Surrogate-model predictions for real and hypothetical materials (not simulated directly)

We ran ML-r2SCAN+rVV10 on monoclinic La6In2PSe3 (space group C2/m, #12) and found that its predicted VBM–CBM gap is 0.00 eV. When tetragonal CaCu2S2 (space group P4mm, #99) is calculated with ML-r2SCAN meta-GGA, the predicted VBM–CBM gap is 1.42 eV. When orthorhombic NpV2PoO8 (space group Imm2, #44) is calculated with ML-r2SCAN meta-GGA, the predicted VBM–CBM gap is 0.00 eV. We ran ML-r2SCAN+rVV10 on ScGa3O6 (space group R-3) and found that its predicted VBM–CBM gap is 4.19 eV.